Estimates, from a fitted model

# ML-estimated Debye characteristic temperature [K]; ML-estimated formation enthalpy [eV/atom]
Ba2Sr2BeSe2O2 is 238 -2.4
Ge0.0199Sn0.9767Te is 199 -0.31
Ge0.83Al0.17 is 343 0.00
hexagonal CoV3O6 (#182) is 511 -2.3
YB4Te4 is 258 -0.42
MoTbC4 is 497 -0.22
Ir2Sn2Sm is 211 -0.67
Al2Sn2La is 257 -0.49
Ir0.9Sb0.84Se0.9Te0.1 is 300 -0.53
InYTeO6 is 446 -2.3
PCl5 is 160 -0.75
NaMn2Pb is 206 -0.04
YAsCoO is 360 -1.9
PdSi2 is 353 -0.33
Cu2ZrSi2 is 454 -0.52
MoB1.05Si3.15 is 700 -0.32
Fe2EuSi2 is 365 -0.51
PdMnSi is 343 -0.51
CoO1.6815S0.0885 is 518 -1.3
Ni2Ir2S7 is 328 -0.48
Te8Mo4Pd2 is 165 -0.33
AlSi0.6B0.4Mo is 529 -0.42
Ni8Ga3Tb is 351 -0.43
Ba0.8366Sr0.0534Ir4Ge12 is 250 -0.33